ML estimates for real and hypothetical materials (not calculations)

Ni7Zn (Fm-3m) was studied in ML-DFT-r2SCAN, where its Debye temperature T_D equals 478 K.